Ag$_2$Mg$_9$Ba (I4$_1$/amd) by ML-DFT (r2SCAN) → Young's modulus 60 GPa
Hg$_3$Ga$_3$Cs$_9$I$_{16}$ (P-1) by ML-r2SCAN+rVV10 → vibrational free energy (200 K) -46.0 meV/atom
Pd$_8$Po (Cmcm) by ML-DFT (r2SCAN) → elastic constant (C11) 215 GPa
KYS$_2$(0001) on LaSe(100), lattice match 2 by ML-r2SCAN+rVV10 → shortest distance across 3.30 Å
VSc$_2$Te$_3$ (P6$_3$/mcm) by ML-r2SCAN+rVV10 → elastic constant (C11) 100 GPa
WRhRuCo (P-6m2) by ML-DFT (r2SCAN) → interband ε2 (0.75 eV) 60
ScPt$_{12}$Ni$_3$ (P4/mmm) by ML-DFT (r2SCAN) → formation energy with spin-orbit coupling -0.32 eV/atom
Pd$_7$IrMo$_7$Bi$_{17}$ (C2/m) by ML-r2SCAN+rVV10 → reflectance (450 nm) 55.4 %
CrNb$_6$Ti$_4$Te$_4$O$_8$ (Pm-3m) by ML-DFT (r2SCAN) → Young's modulus 197 GPa
Ge$_2$SiS$_4$ (P2$_1$/c), N$_{S}$ center by ML-r2SCAN+rVV10 with HSE06 band edges (remark: further charges may be stable) → transition level below conduction band (0/-1) 2.21 eV
Mg$_2$Sb$_2$PdRh$_3$Au$_2$ (Cm) by ML-DFT (r2SCAN) → states at Fermi level 0.449 per eV per atom
V$_5$BC$_2$ (Immm) by ML-DFT (r2SCAN) → mean interband ε2 from 800 to 2500 nm 43.9